# Values estimated by a neural network for real and hypothetical materials

formula; space group; system; functional; remark; result
titanium containing dissolved tellurium at 800 kelvin; -; -; ML-DFT (r2SCAN); -; free energy of grain boundary segregation -0.44 eV
HfSi on a H-terminated diamond(111) substrate; -; -; ML-r2SCAN with HSE06 band edges; this method failed a lab check; electron injection barrier 4.63 eV
Cu2SiO4; Pbca; -; ML-DFT (r2SCAN); without LO-TO splitting; highest Γ-point phonon frequency 994 cm^-1
KCoPtS3; P-3; -; ML-r2SCAN and HSE06; -; low-frequency dielectric constant 9.5
Tl2HgPaSe4; C2/c; (111) surface; ML-DFT (r2SCAN); -; specific surface energy 0.20 J m-2
ZrTcSi3; P1; -; ML-DFT (r2SCAN); -; shear modulus 98 GPa
trigonal Y₉Ni₈Sb₆Ru₂S₁₁; P3̄m1; -; ML-DFT (r2SCAN); -; Drude plasma energy ħΩ_p 2.09 eV
LaSc2N3; P21/m; (210) surface; ML-DFT (r2SCAN); -; VBM depth below vacuum 3.20 eV
KSnPO5; Pbam; at 300 K; ML-r2SCAN+rVV10; -; lattice contribution to thermal conductivity in the isotopically pure limit 1.90 W m-1 K-1
ScPd2Ga on 6H-SiC(000-1); -; -; ML-DFT (r2SCAN); -; interface energy 1.43 J m-2
tetragonal Al₄Ga₄Cl₄O₇F₄ (105); I4/mmm; from the bulk band edges; ML-DFT (r2SCAN); -; VBM depth below vacuum 7.23 eV
tetragonal Ga₄SiSe₄; I4̄; -; ML-HSEsol; -; predicted energy band gap 2.31 eV
Sc6V2C7; C2; (101) surface; ML-DFT (r2SCAN); -; specific surface energy 1.53 J m-2
rhombohedral KLuS₂(101̄4)/cubic InP(100) heterointerface; -; -; ML-r2SCAN+rVV10 with HSE06 band edges; -; VBO (film − the substrate) -1.21 eV
orthorhombic NbGe₂; Fddd; vacancy-mediated germanium self-diffusion, path: the easiest; ML-r2SCAN on a learned potential's paths; -; migration barrier 0.26 eV
triclinic Nd₂CuTiO₆; P1̄; -; ML-DFT (r2SCAN); 4f levels left out; predicted energy band gap 1.00 eV
I4/mmm Ba2HfS4(001) on P-4m2 AlInAs2(100) [zincblende (110)]; -; -; ML-r2SCAN+rVV10 with HSE06 band edges; -; VBO (film − the substrate) -1.39 eV
tetragonal Ca₁₀GeP₁₂Se₄O₃₈; P4/mmm; -; ML-r2SCAN0; -; low-frequency dielectric constant 8.2
monoclinic Y₆ZnTe₃S₂ (100); C2/m; -; an ML model of the study of adsorption in HSE06+D4 (starting from r2SCAN's structures); -; HSE06+D4 adsorption energy of chlorine -2.55 eV
triclinic Y₇HgMn₈Te₈O₄₈; P1; -; ML-r2SCAN+U; -; shear modulus 65 GPa
β-In0.25Ga1.75O3/β-Al1.25Ga0.75O3 on β-AlIn0.5Ga0.5O3(010); -; -; an ML model of a dielectric-dependent hybrid + spin-orbit coupling; this method failed a lab check; VBO (first layer − the second layer) 0.03 eV
tetragonal SnO(001)/cubic GaSb(110) stack; -; -; ML-r2SCAN+rVV10; this method failed a lab check; ideal work of separation (W_sep) 0.29 J m-2
monoclinic Mg₉Sc₄Al₄Pt₂Rh₁₃; Pm; -; ML-DFT (r2SCAN); -; bulk modulus 136 GPa
monoclinic Tl₃BiSn₂Se₆; C2/m; -; ML-hybrid DFT (HSE06); -; predicted energy band gap 0.20 eV